Nb7Rh6 [R-3m], Rh and Nb on each other's sites, charge: 0
functional: ML-DFT (r2SCAN)
formation energy of a pair of neighbouring anti-site defects: 0.66 eV

Sr2ZrTiO6 [I4mm], Ti and Zr on each other's sites, charge: 0
functional: ML-DFT (r2SCAN)
formation energy of a pair of neighbouring anti-site defects: -0.14 eV

Sr5Ni2 [C2/c], Ni and Sr on each other's sites, charge: 0
functional: ML-DFT (r2SCAN)
formation energy of a pair of neighbouring anti-site defects: 2.98 eV

orthorhombic B4 Ca6 Ir1 O14 [Cmm2], interchange of one Ca atom and one B atom, charge: 0
functional: ML-DFT (r2SCAN)
formation energy of a pair of neighbouring anti-site defects: 3.48 eV

orthorhombic Hf6 N2 Sc1 Y1 [Cmce], interchange of one Sc atom and one Hf atom, charge: 0
functional: ML-DFT (r2SCAN)
formation energy of a pair of neighbouring anti-site defects: 0.26 eV

ThMn2Ge2 [I4/mmm], Ge and Mn on each other's sites, charge: 0
functional: ML-DFT (r2SCAN)
formation energy of a pair of neighbouring anti-site defects: 2.44 eV

orthorhombic Ba4 Cu9 Rh9 Zn2 [Immm], interchange of one Cu atom and one Ba atom, charge: 0
functional: ML-DFT (r2SCAN)
formation energy of a pair of neighbouring anti-site defects: 2.41 eV

monoclinic I4 S1 Sm2 [C2/c], interchange of one I atom and one S atom, charge: 0
functional: ML-DFT (r2SCAN)
formation energy of a pair of neighbouring anti-site defects: 2.33 eV